crystal, symmetry, theory, effective mass (holes) [m0]
lithium vanadium oxide Li3V5O14, No. 8, ML-DFT-r2SCAN, 6.2
Na3Y3PaSe8, Pca21, ML-r²SCAN+rVV10, 28.1